Machine-learning estimates, not calculations

Task: estimate the ML-estimated HSE06 result for Si_C-Mg_Si in 4H-silicon carbide (P6₃mc, hexagonal) (remark: shallow levels aren't counted).
Answer: charge-state transition level (0/-1) referenced to the VBM 1.39 eV